# A fitted model's guesses for real and hypothetical materials (not first-principles results)

ML-r2SCAN+D4 predicts that the Ta₃Sc₆Sm₂Te₄S₃ (311) surface (space group Fdd2) has a work function Φ of 3.32 eV.
ML-DFT-r2SCAN predicts that largely disordered RuSr on amorphous ZrO2 with 4.5 O/nm² between them (remark: a learned potential made the glass) has a work per unit area to separate the interface without relaxation of 3.39 J/m^2.